README: all listed values are machine-learned estimates of what the stated method would give and should not be cited as calculations or measurements. Some random noise has been added.

The surrogate HSE06 data give the pair binding energy for substitutional Sn as a nearest neighbour of Br at a site normally held by Ge in Ge (Fd-3m) (remark: all defects neutral) as 0.8 eV.
At the surrogate HSE06 level, the complex binding energy (sum of the two neutral formation energies minus that of the neutral pair) for interstitial N directly beside one Co atom in an interstitial position in α-Al2O3 is 5.9 eV.
If you need the complex binding energy (sum of the two neutral formation energies minus that of the neutral pair) for Ge (Fd-3m) with an interstitial N atom sitting right next to the vanadium-on-Ge substitution, surrogate HSE06 gives about 2.7 eV.
With the surrogate HSE06 functional, the neutral complex binding energy for Se on the O sublattice and the Cr-on-Ge substitution in adjacent positions in the rutile GeO2 lattice works out to 1.2 eV.
Our surrogate HSE06 estimate of the neutral binding energy (referenced to the two isolated neutral defects, positive if pairing is favoured) for W occupying one Ge site adjacent to Pt at a site normally held by Ge in Ge (Fd-3m) is 0.7 eV.
Surrogate HSE06 predicts the incremental binding energy (separate cluster and interstitial minus the combined complex, all neutral) for a single Al interstitial trapped by the Se3V complex in Ge to be 2.7 eV.
For reference, the surrogate r2SCAN interfacial segregation energy for the C_i defect at the interface that Si(110) forms with HfRh3 (remark: an idealized interface) is about -1.9 eV.
If you need the interstitial binding energy (relative to the existing neutral cluster and a distant neutral interstitial, positive if bound) for the vacancy-dopant cluster Zn4V in germanium after capturing the H_i defect, surrogate HSE06 gives 2.1 eV.
Within surrogate r2SCAN+rVV10, the impurity-modified work of separation for the TiAl(101)/CaF2(111) (fluorite structure) boundary decorated with S at an areal density of 9.8 nm^-2 (remark: this method failed a lab check: a work of adhesion's change between two substrates) comes to 0.5 J/m².
The surrogate r2SCAN+rVV10 number for the relaxed separation work of Sr(001)/Ti-ended Mn5Si3-type Ti5Si3(0001) with an amount of O equivalent to 2.00 ML between film and substrate (remark: this method has passed no lab check, and failed one on pairs that react) is about 3.3 J/m2.
